Estimates from a network trained on simulations for real and hypothetical materials

crystal; symmetry; case; method; remark; (+/0) defect level above the top of the valence band [eV]
Sr3TeS2; Immm; Sr interstitial (Sr_i); ML-HSE06; further charges may be stable; 2.7
Nb3SBr7; P3m1; Se-for-Br substitution (Se_Br); ML-r2SCAN+rVV10 with HSE06 band edges; further charges may be stable; 0.1
InAs; F-43m; antisite In on the As sublattice (In_As); ML-HSE06; further charges may be stable; 0.3
orthorhombic WO3; Pbcn; N-for-O substitution (N_O); ML-r2SCAN with HSE06 band edges; further charges may be stable; 1.0